AlNbO4 in I41md, interstitial Nb | ML-HSE06 (remark: further charges may be stable) | (0/−1) charge transition level above the VBM: 3.57 eV
orthorhombic inverse perovskite OSiSr3, point defect Li_Sr | ML-r2SCAN+rVV10 with HSE06 band edges (remark: further charges may be stable) | (0/−1) charge transition level above the VBM: 0.00 eV
InSb in P63mc, Si on Sb's site | ML-HSE06 (remark: further charges may be stable) | (0/−1) charge transition level above the VBM: 0.03 eV
Ba2ZnSb2 in Ibam, Li on Zn's site | ML-DD-RSH-CAM (remark: further charges may be stable) | (0/−1) charge transition level above the VBM: 0.00 eV
HgTeS3 in P21, S on Te's site | ML-HSE06 (remark: further charges may be stable) | (0/−1) charge transition level above the VBM: 1.76 eV
ordered GaSb0.25As0.75 in P-43m, #215, point defect Fe_Sb | ML-HSE06 (remark: further charges may be stable) | (0/−1) charge transition level above the VBM: 0.10 eV
LaO4SrY in Pnma, #62, point defect O_i | ML-DD-RSH-CAM (remark: further charges may be stable) | (0/−1) charge transition level above the VBM: 3.19 eV
AlCuS2 in I-42d, #122, point defect Cu_Al | ML-HSE06 (remark: further charges may be stable) | (0/−1) charge transition level above the VBM: 0.57 eV